# Learned estimates of DFT results for materials that may not exist (not calculations)

## La2(SiN2)NCl [Cmmm]
ML-r2SCAN results
hole effective mass: 1.2 m_0

## Fm-3m Rh(110) on Pnna BiTaO4(010)
ML-r2SCAN+rVV10 with HSE06 band edges results
remark: this method failed a lab check
electron injection barrier: 1.8 eV

## BaCdV2O7 [Pnma]
ML-r2SCANh results
remark: without LO-TO splitting
highest optical phonon frequency at Γ: 996 cm⁻¹

## GaAs(100) covered by ScSb(100)
ML-r2SCAN+rVV10 results
remark: this method failed a lab check
W_sep: 1.1 J/m²

## CsK3Se2 [Pmc21], Se vacancy
ML-DD-RSH-CAM results
remark: further charges may be stable
(0/-) defect level above the top of the valence band: 4.2 eV

## Na3Ca4Zr6NpN13 [P-3m1]
ML-r2SCAN results
E_form: -1.6 eV per atom

## Ca2V2Si5 [Fd-3m], (111) surface
ML-r2SCAN+rVV10 results
workfunction: 3.6 eV

## amorphous In55Mg45 oxide
ML-r2SCAN results
remark: a learned potential made the glass
εs: 14